Formula & Method & Remark & E$_F$ − E$_v$ at the interface [eV] \\
\hline
TlInSe$_2$(211) covered by NbC(100) & ML-r²SCAN+rVV10 with HSE06 band edges & this method failed a lab check & 1.04 \\
ZnGeP$_2$(110) covered by Sb(0001), coincidence cell 2 & ML-r²SCAN+rVV10 with HSE06 band edges & this method failed a lab check & 0.74 \\
Fm-3m Rh2P(100) on I41/a BaWO4(112), fit 4 & ML-r²SCAN+rVV10 with HSE06 band edges & this method failed a lab check & 4.42 \\
SrZrN$_2$(10$\bar{1}$4) covered by Mo(100) & ML-r²SCAN+rVV10 with HSE06 band edges & this method failed a lab check & 1.42 \\
rhombohedral LaBO$_3$(10$\bar{1}$4) covered by LaRh(001) & ML-r²SCAN+rVV10 with HSE06 band edges & this method failed a lab check & 4.37 \\
InN(10$\bar{1}$0) covered by Cu(110) & ML-r²SCAN+rVV10 with HSE06 band edges & this method failed a lab check & 1.25 \\
BaS$_3$(001) covered by NbC(100) & ML-r²SCAN+rVV10 with HSE06 band edges & this method failed a lab check & 2.00 \\
KTaO$_3$(110) covered by YSi(001), coincidence cell 2 & ML-r²SCAN+rVV10 with HSE06 band edges & this method failed a lab check & 3.72 \\
NaBr(100) covered by Al(110) & ML-r²SCAN+rVV10 with HSE06 band edges & this method failed a lab check & 3.37 \\
ZnAl$_2$O$_4$(111) covered by K(110) & ML-r²SCAN+rVV10 with HSE06 band edges & this method failed a lab check & 4.18 \\
Pbcn W2C(101) on P42/mnm ZnF2(100), fit 2 & ML-r²SCAN+rVV10 with HSE06 band edges & this method failed a lab check & 4.92 \\
AlGaN$_2$(010) [wurtzite (10-10)] covered by YB$_4$(001) & ML-r²SCAN+rVV10 with HSE06 band edges & this method failed a lab check & 2.73 \\
P42/mnm Ti2N(110) on I41/a CaWO4(001), fit 2 & ML-r²SCAN+rVV10 with HSE06 band edges & this method failed a lab check & 4.82 \\
I4/mcm Mo2B(001) on P63/mmc BN(0001) & ML-r²SCAN+rVV10 with HSE06 band edges & this method failed a lab check & 3.27 \\
P63mc MoN(10-10) on I41/amd ZrSiO4(100) & ML-r²SCAN+rVV10 with HSE06 band edges & this method failed a lab check & 4.73 \\
AlAs(100) covered by Tl(10$\bar{1}$0) & ML-r²SCAN+rVV10 with HSE06 band edges & this method failed a lab check & 0.92 \\
P-31m Ta2N(10-10) on R-3m GeSb2Te4(0001), fit 2 & ML-r²SCAN+rVV10 with HSE06 band edges & this method failed a lab check & 0.25 \\
AgAlTe$_2$(101) covered by ThNi$_2$(10$\bar{1}$0) & ML-r²SCAN+rVV10 with HSE06 band edges & this method failed a lab check & 0.93 \\
Fm-3m Cu(100) on P63/mmc CaIn2P2(10-10) & ML-r²SCAN+rVV10 with HSE06 band edges & this method failed a lab check & -0.28 \\
Pm-3m Ti3AlN(110) on P21/m V2O5(001) & ML-r²SCAN+rVV10 with HSE06 band edges & this method failed a lab check & 2.56 \\
InVO$_4$(011) covered by Ni$_2$B(101) & ML-r²SCAN+rVV10 with HSE06 band edges & this method failed a lab check & 3.32 \\
BeP$_2$(11$\bar{1}$) covered by Au(111) & ML-r²SCAN+rVV10 with HSE06 band edges & this method failed a lab check & 0.67 \\
Ba$_2$SnO$_4$(001) covered by LaSn$_3$(100) & ML-r²SCAN+rVV10 with HSE06 band edges & this method failed a lab check & 3.76 \\
Al$_2$Ge$_2$O$_7$(11$\bar{1}$) covered by NbSe$_2$(0001) & ML-r²SCAN+rVV10 with HSE06 band edges & this method failed a lab check & 3.23 \\
BaIn$_2$O$_4$(100) (Pnma) covered by ScB$_2$(10$\bar{1}$1), coincidence cell 2 & ML-r²SCAN+rVV10 with HSE06 band edges & this method failed a lab check & 3.42 \\
Pnma HfSi(001) on Fm-3m Li2Te(111) & ML-r²SCAN+rVV10 with HSE06 band edges & this method failed a lab check & 1.73 \\
SrAu$_2$O$_4$(101) covered by TiSe$_2$(0001) & ML-r²SCAN+rVV10 with HSE06 band edges & this method failed a lab check & 1.46 \\
InP(111)A covered by Sn(100), coincidence cell 4 & ML-r²SCAN+rVV10 with HSE06 band edges & this method failed a lab check & 0.79 \\
SiGe(110) covered by MgCu$_2$(110) & ML-r²SCAN+rVV10 with HSE06 band edges & this method failed a lab check & 0.24 \\
Ga$_2$Te$_5$(100) covered by TiN(100) & ML-r²SCAN+rVV10 with HSE06 band edges & this method failed a lab check & 1.06 \\
P63/mmc Hf(10-11) on P-3m1 BaMg2As2(0001) & ML-r²SCAN+rVV10 with HSE06 band edges & this method failed a lab check & 1.40 \\
Ag$_2$BaGeS$_4$(001) covered by Nb$_5$Te$_4$(110) & ML-r²SCAN+rVV10 with HSE06 band edges & this method failed a lab check & 1.05 \\